At the ML-r2SCAN level, SnAgPd₁₄ in P4/mmm shows an energy of formation of -0.1 eV per atom.